Surrogate-model predictions

ML-HSE predicts that the complex formed by Li on the Hf site and Se on the O site in m-hafnium(IV) oxide (remark: shallow levels aren't counted) has a (+5/+3) CTL above the VBM of 1.05 eV.